Compound & Functional & Result \\
\hline
AlSb$_{0.25}$As$_{0.75}$–Ge$_{0.21875}$Si$_{0.78125}$ heterointerface grown on Si(001) & ML-HSE06 + SOC & predicted bandgap of Si$_{0.78125}$Ge$_{0.21875}$ 1.0 eV \\
Al$_{0.9375}$In$_{0.0625}$P–GaP heterointerface grown on Ge(110) & ML-HSE06 + SOC & predicted bandgap of GaP 1.7 eV \\
In0.0625Al0.875Ga0.0625N/Mg0.25Cd0.125Zn0.625O on ZnO(0001) & ML-HSE06 + SOC & predicted bandgap of Mg$_{0.25}$Cd$_{0.125}$Zn$_{0.625}$O 2.8 eV \\
Cd$_{0.8125}$Zn$_{0.1875}$Se–GaSb$_{0.75}$As$_{0.25}$ heterointerface grown on GaAs(110) & ML-HSE06 + SOC & predicted bandgap of GaAs$_{0.25}$Sb$_{0.75}$ 0.55 eV \\